- MgAu4Zn2Ga [R-3m]: ML-DFT (r2SCAN) Pugh's ductility index (B/G) 6.52
- ThAl2P2 [P-3m1]: ML-DFT (r2SCAN) Pugh's ductility index (B/G) 2.05
- La2Sc3Al3Zn2Pd4 [P1]: ML-DFT (r2SCAN) Pugh's ductility index (B/G) 3.05
- Ba6Sr3Ni4Pd2 [R-3]: ML-DFT (r2SCAN) Pugh's ductility index (B/G) 2.07
- SrAl2Te4 [Cccm]: ML-r2SCAN+rVV10 Pugh's ductility index (B/G) 1.63
- C20Ag18N2O6 [P-1]: ML-r2SCAN+rVV10 Pugh's ductility index (B/G) 3.65
- GaFeTePt6Au2 [P4/mmm]: ML-DFT (r2SCAN) Pugh's ductility index (B/G) 4.14
- Fe2(PoO3)3 [P21]: ML-DFT (r2SCAN) Pugh's ductility index (B/G) 1.63
- Bi2VO [Pmmn]: ML-DFT (r2SCAN) Pugh's ductility index (B/G) 2.93
- MoGe3P5 [P-3]: ML-r2SCAN+rVV10 Pugh's ductility index (B/G) 1.37
- Zr3NiZn3 [C2/m]: ML-DFT (r2SCAN) Pugh's ductility index (B/G) 3.00
- LaAl5Ge2 [Immm]: ML-DFT (r2SCAN) Pugh's ductility index (B/G) 2.98